Machine-learning estimates, not calculations

compound, method, remark, ideal work of separation (W_sep) [J/m^2]
Fm-3m PbSe(110) on P42/mnm TiO2(110), surrogate r²SCAN+rVV10, -, 0.45
ZrRh3 (100)/Sr4As2O (001) interface, surrogate r²SCAN+rVV10, this method failed a lab check: work of separation, 1.71